Calculated results with some random noise added

At the approximate HSE06 level, Y on the Hf site in HfO2 in Pca21 shows a 0/-1 thermodynamic level (from VBM) of 0.76 eV.